Estimates for ideal, clean interfaces

{"compound": "Pm-3m TiRe(110) on P63/mmc NiAs(10-10)", "method": "ML-r²SCAN+rVV10", "W_sep [J/m2]": 3.52}
{"compound": "hexagonal NbN(10-10)/YH2(110) stack", "method": "ML-r²SCAN+rVV10", "W_sep [J/m2]": 2.14}
{"compound": "Pm-3m NdZn(110) on Pnma K2SO4(100)", "method": "ML-r²SCAN+rVV10", "remark": "this method failed a lab check: work of separation", "W_sep [J/m2]": 0.55}
{"compound": "Pm-3m ThRh3(111) on Pm-3m SrHg(110)", "method": "ML-r²SCAN+rVV10", "W_sep [J/m2]": 2.21}
{"compound": "AgInS2(110)/PbTe(110) stack", "method": "ML-r²SCAN+rVV10", "W_sep [J/m2]": 0.52}
{"compound": "SrSn(111)/NiSi2(110) stack", "method": "ML-r²SCAN+rVV10", "W_sep [J/m2]": 1.45}
{"compound": "WTe2(001)/tetragonal YSi2(101) stack", "method": "ML-r²SCAN+rVV10", "W_sep [J/m2]": 0.81}
{"compound": "HfSe3(001)/NaCl(100) stack", "method": "ML-r²SCAN+rVV10", "W_sep [J/m2]": 0.22}
{"compound": "Sr(111)/MoC(10−11) (tungsten carbide type) interface", "method": "ML-r²SCAN+rVV10", "remark": "this method has passed no lab check, and failed one on pairs that react", "W_sep [J/m2]": 2.05}
{"compound": "HfSi2(010)/PdGe(011) stack", "method": "ML-r²SCAN+rVV10", "W_sep [J/m2]": 2.79}
{"compound": "SrCN2(01-12)/CaHCl(001) stack", "method": "ML-r²SCAN+rVV10", "W_sep [J/m2]": 0.49}
{"compound": "Sn(100)/TiSi2(111) [Fddd] stack", "method": "ML-r²SCAN+rVV10", "W_sep [J/m2]": 1.26}